Crystal  Space group  System  Functional  Remark  Result
CaCO₃(101̄4) on top of V₃Sn(100)  -  -  ML-r2SCAN+rVV10  this method failed a lab check  work of separation 1.30 J/m²
AlV₃(1 0 3) surface  P4/mmm  -  ML-r2SCAN meta-GGA  -  work function 4.47 eV
Cs4Ca7Sn6Sb10  R3c  (11-20) surface  ML-r2SCAN meta-GGA  -  ionization potential 3.35 eV
Sc2SbTe3  Immm  -  ML-r2SCAN+rVV10  -  predicted band gap 0.00 eV
a-Ta–Sb–Te–Se (49 at.% Ta, 6 at.% Sb, 21 at.% Te and 24 at.% Se)  -  -  ML-r2SCAN+rVV10  a learned potential made the glass  formation energy -0.33 eV/atom
TiAg₂Tl₂S₄(1 0 0) surface  P4₂/mcm  -  ML-r2SCAN+rVV10  -  ionization potential 5.40 eV
Sb(0001)/NaTaO₃(001) (orthorhombic perovskite structure) interface  -  -  ML-r2SCAN+rVV10 with HSE06 band edges  -  electron barrier 0.57 eV
PbAs₂S₁₁Se₂  P1̄  -  ML-r2SCAN+rVV10  -  hole mass 2.12 m_e
C₁₀H₁₄N₂O₅(022̄1) surface  R3  -  an ML model of the study of adsorption in HSE06 (starting from r2SCAN's structures)  -  adsorption energy of F by HSE06 1.00 eV
In₂Au₂Nd(1 0 3) surface  P4/nmm  -  ML-r2SCAN meta-GGA  -  work function 4.06 eV
SrH₂  P4₂/mnm  -  ML-r2SCAN meta-GGA  -  static dielectric constant 9.1
ZrSiO4  I41/amd  Al on Zr's site  ML-HSE06 hybrid DFT  further charges may be stable  transition level above valence band (0/-1) 0.82 eV